Estimates from a network trained on simulations (not simulated directly):

With ML-r²SCAN on a learned potential's paths, we obtain for interstitial Ag diffusion in LaAgAs2 (Fmm2) (path: the easiest) an activation energy for migration of 0.2 eV.